compound & symmetry & system & functional & remark & transition level above valence band (+1/0) [eV] \\
\hline
Cu2HgSiTe3S & Cm & Mg on Cu's site & ML-HSE06 hybrid DFT & further charges may be stable & 0.8 \\
ZnInPSe & R3m & interstitial H & ML-r²SCAN+rVV10 with HSE06 band edges & further charges may be stable & 1.5 \\
cadmium tellurate & I4₁/a & Oᵢ center & ML-r²SCAN with HSE06 band edges & further charges may be stable & 1.6 \\
Zn₂MgN₂ & P-3m1 & Hᵢ center & ML-DD-RSH-CAM & further charges may be stable & 1.6 \\